Surrogate-model predictions

{"compound": "Cmcm BaPd(010) on P-4m2 CdZnTe2(112) [zincblende (110)]", "method": "ML-r2SCAN+rVV10", "remark": "this method failed a lab check: work of separation", "ideal work of separation (W_sep) [J/m2]": 0.83}
{"compound": "Pt (111)/MgB-terminated MgB2 (10−14) (aluminium diboride structure) stack", "method": "ML-r2SCAN+rVV10", "remark": "this method has passed no lab check, and failed one on pairs that react", "separation work [J/m2]": 3.75}
{"compound": "I-42d CuAlS2(101) on P42/mnm SnO2(110)", "method": "ML-r2SCAN+rVV10", "ideal work of separation (W_sep) [J/m2]": 0.84}
{"compound": "P3121 IrGe4(0001) on Pbcn W2C(010)", "method": "ML-r2SCAN+rVV10", "ideal work of separation (W_sep) [J/m2]": 3.58}
{"compound": "Fm-3m Ir(100) on Fm-3m ScSb(100)", "method": "ML-r2SCAN+rVV10", "ideal work of separation (W_sep) [J/m2]": 3.4}
{"compound": "β-Ta2N (0001)/hexagonal Ta4AlC3 (0001)", "method": "ML-r2SCAN+rVV10", "ideal work of separation (W_sep) [J/m2]": 6.08}
{"compound": "rhombohedral RbTbSe2 (10-11)/orthorhombic ZnGeN2 (100)", "method": "ML-r2SCAN+rVV10", "ideal work of separation (W_sep) [J/m2]": 0.61}
{"compound": "NiAs-type RhTe (10-11)/tetragonal CoPt (101)", "method": "ML-r2SCAN+rVV10", "ideal work of separation (W_sep) [J/m2]": 1.95}